Machine-learning estimates, not calculations

At the ML-r2SCAN+rVV10 level, orthorhombic Ni$_3$B(010) on top of cubic TiRu(110) shows a work of interfacial separation of 5 J/m².
At the ML-r2SCAN+rVV10 level, L10 MnPt(001) on top of cubic SrS(100) (remark: this method failed a lab check: work of separation) shows a work of interfacial separation of 1.02 J/m².
At the ML-r2SCAN+rVV10 level, tetragonal Nb$_5$Se$_4$(100) on top of cubic Y$_2$Ti$_2$O$_7$(110) (remark: this method failed a lab check: work of separation) shows a work of interfacial separation of 1.1 J/m².
According to ML-r2SCAN+rVV10, rhombohedral Bi$_4$Se$_3$(0001) on top of tetragonal Ba$_4$As$_2$O(001) (remark: this method failed a lab check: work of separation) has a work of interfacial separation of 0.57 J/m².
According to ML-r2SCAN+rVV10, rhombohedral Ti$_5$Al$_2$C$_3$(0001) on top of hexagonal CdS(0001)B (remark: this method failed a lab check: work of separation) has a work of interfacial separation of 3.63 J/m².
At the ML-r2SCAN+rVV10 level, orthorhombic Sc$_2$Se$_3$(001) on top of cubic InAs(110) shows a work of interfacial separation of 0.47 J/m².
At the ML-r2SCAN+rVV10 level, orthorhombic Ru$_2$Si(001) on top of orthorhombic CaSO$_4$(010) (remark: this method failed a lab check: work of separation) shows a work of interfacial separation of 0.35 J/m².
According to ML-r2SCAN+rVV10, α2-Ti$_3$Al(10$\bar{1}$0) on top of orthorhombic IrGe(011) has a work of interfacial separation of 4 J/m².
At the ML-r2SCAN+rVV10 level, Fm-3m YSe(100) on Fm-3m ThSe(100) shows a work of interfacial separation of 1.21 J/m².
According to ML-r2SCAN+rVV10, C15 MgCu$_2$(111) on top of trigonal Ti$_3$O(0001) has a work of interfacial separation of 4.08 J/m².
At the ML-r2SCAN+rVV10 level, P21212 Pd7Se4(110) on Pmc21 AlGaN2(110) [wurtzite (10-10)] (remark: this method failed a lab check: work of separation) shows a work of interfacial separation of 1.73 J/m².
According to ML-r2SCAN+rVV10, tetragonal Ir$_3$Si(101) on top of orthorhombic PbO(100) (remark: this method failed a lab check: work of separation) has a work of interfacial separation of 1.08 J/m².